Machine-learning estimates, not calculations

{"formula": "rutile GeO2", "case": "Al_Ge-Fe_Ge pair", "xc": "surrogate HSE06", "remark": "shallow levels aren't counted", "+1/0 transition level relative to the CBM (downward) [eV]": 3.25}
{"formula": "α-quartz SiO2", "case": "Ag_Si-Se_O complex", "xc": "ML-estimated HSE06", "remark": "shallow levels aren't counted", "energy of the +1/-1 transition below the conduction band bottom [eV]": 5.37}
{"formula": "monoclinic HfO2", "case": "Cd on Hf's site next to Mg on Hf's site", "xc": "ML-predicted HSE06", "remark": "shallow levels aren't counted", "transition level below conduction band (-2/-4) [eV]": 3.63}
{"formula": "rutile TiO2", "case": "Al on Ti's site next to Sc on Ti's site", "xc": "ML-HSE06", "remark": "shallow levels aren't counted", "0/-2 thermodynamic level below the CBM [eV]": 2.76}
{"formula": "sinoite (Si2N2O)", "case": "extra, interstitial Cr atom beside Zn at a Si site", "xc": "estimated HSE06", "remark": "shallow levels aren't counted", "transition level below conduction band (0/-1) [eV]": 4.04}
{"formula": "zinc-blende GaAs", "case": "Fe at a Ga site beside As on the Ga site", "xc": "ML-estimated HSE06", "remark": "shallow levels aren't counted", "distance of the 0/-1 level below the conduction band [eV]": 0.23}
{"formula": "fluorite CeO2", "case": "C_Ce-Be_i pair", "xc": "surrogate HSE06", "remark": "shallow levels aren't counted", "transition level below conduction band (0/-2) [eV]": 0.54}
{"formula": "wurtzite ZnO", "sg": "P63mc", "case": "N-on-O substitution immediately neighbouring the P-on-O substitution", "xc": "ML-predicted HSE06", "remark": "shallow levels aren't counted", "charge transition level (0/-1) below the conduction band minimum [eV]": 0.43}
{"formula": "bixbyite In2O3", "sg": "Ia-3", "case": "La substituting for In paired with a single In interstitial at nearest-neighbour distance", "xc": "estimated HSE06", "remark": "shallow levels aren't counted", "E_C − ε(+3/+1) [eV]": 0.01}
{"formula": "zircon, ZrSiO4", "case": "fluorine on the oxygen site next to tantalum substituting for zirconium", "xc": "surrogate HSE06", "remark": "shallow levels aren't counted", "CBM-referenced depth of ε(+2/+1) [eV]": 1.88}
{"formula": "C", "sg": "Fd-3m", "case": "interstitial Cu next to interstitial vanadium (V, which isn't a vacancy)", "xc": "estimated HSE06", "remark": "shallow levels aren't counted", "transition level ε(0/-1) measured down from the CBM [eV]": 0.39}